# A fitted model's guesses for materials that may not exist

When Mg2MnS3 (Fdd2) is calculated with ML-r²SCAN, the bulk modulus is 60 GPa.